Output of a DFT surrogate for materials that may not exist (not calculations).

We ran ML-r2SCAN+rVV10 with HSE06 band edges on Fm-3m Pb(111) on Fdd2 Sr3As4(010) (remark: this method failed a lab check) and found that its electron barrier is 0.4 eV.